# Estimates from a network trained on simulations for materials that may not exist (not simulated directly)

With ML-r2SCAN with HSE06 band edges, we obtain for Ga on Cd's site in MgCd3Se4 (P-43m) (in the growth that favours it most) (remark: further charges may be stable) a formation energy at the VBM for charge state +1 of -1.32 eV.

With ML-r2SCAN with HSE06 band edges, we obtain for F on O's site in InSiO3 (P-31m) (in the growth that favours it most) (remark: further charges may be stable) a formation energy at the VBM for charge state +1 of -1.99 eV.

Calculations on H in an interstitial position in AgMg2GaS4 (I-42m, #121) (at the defect's most favorable μ limit) with ML-r2SCAN with HSE06 band edges (remark: further charges may be stable) yield a formation energy at the VBM for charge state +1 of -0.11 eV.

With ML-r2SCAN with HSE06 band edges, we obtain for Si incorporated on the Ga sublattice in ordered Ga0.5Al0.5N (P3m1, #156) (at the defect's most favorable μ limit) (remark: further charges may be stable) a formation energy at the VBM for charge state +1 of -2.52 eV.

Calculations on Se incorporated on the N sublattice in BN (P63mc, #186) (at the defect's most favorable μ limit) with ML-r2SCAN with HSE06 band edges (remark: further charges may be stable) yield a formation energy at the VBM for charge state +1 of 2.83 eV.

Calculations on a native O interstitial in Rb3AsO4 (Pmn21, #31) (at the defect's most favorable μ limit) with ML-r2SCAN with HSE06 band edges (remark: further charges may be stable) yield a formation energy at the VBM for charge state +1 of 1.26 eV.

With ML-r2SCAN with HSE06 band edges, we obtain for O incorporated on the N sublattice in InGa5Si2P4N6 (P21/c, #14) (at the defect's most favorable μ limit) (remark: further charges may be stable) a formation energy at the VBM for charge state +1 of -0.12 eV.

Calculations on I incorporated on the Te sublattice in Cu2CdSnTe3S (Cm, #8) (at the defect's most favorable μ limit) with ML-r2SCAN+rVV10 with HSE06 band edges (remark: further charges may be stable) yield a formation energy at the VBM for charge state +1 of 0.54 eV.

Calculations on S incorporated on the N sublattice in SiN2 (Pbam, #55) (at the defect's most favorable μ limit) with ML-r2SCAN+rVV10 with HSE06 band edges (remark: further charges may be stable) yield a formation energy at the VBM for charge state +1 of 1.75 eV.

With ML-r2SCAN+rVV10 with HSE06 band edges, we obtain for F incorporated on the Te sublattice in AgCd2AlTe4 (I-42m, #121) (at the defect's most favorable μ limit) (remark: further charges may be stable) a formation energy at the VBM for charge state +1 of 1.44 eV.

With ML-r2SCAN with HSE06 band edges, we obtain for Cu incorporated on the Ga sublattice in GaLaO3 (Pna21, #33) (at the defect's most favorable μ limit) (remark: further charges may be stable) a formation energy at the VBM for charge state +1 of -0.28 eV.

Calculations on Zr incorporated on the Sb sublattice in SbVO4 (P21/m, #11) (at the defect's most favorable μ limit) with ML-r2SCAN+rVV10 with HSE06 band edges (remark: further charges may be stable) yield a formation energy at the VBM for charge state +1 of -0.33 eV.

With ML-r2SCAN with HSE06 band edges, we obtain for La incorporated on the Gd sublattice in Gd2O3 (P-3m1, #164) (at the defect's most favorable μ limit) (remark: further charges may be stable) a formation energy at the VBM for charge state +1 of 0.74 eV.

Calculations on F incorporated on the Se sublattice in AlGa2Ag3Hg6Se12 (P-3m1, #164) (at the defect's most favorable μ limit) with ML-r2SCAN+rVV10 with HSE06 band edges (remark: further charges may be stable) yield a formation energy at the VBM for charge state +1 of 0.57 eV.

With ML-r2SCAN+rVV10 with HSE06 band edges, we obtain for Te on Sb's site in BaAgSb (P63/mmc) (in the growth that favours it most) (remark: further charges may be stable) a formation energy at the VBM for charge state +1 of 1.04 eV.

Calculations on interstitial O in BaSi4O9 (P321) (in the growth that favours it most) with ML-r2SCAN with HSE06 band edges (remark: further charges may be stable) yield a formation energy at the VBM for charge state +1 of 1.77 eV.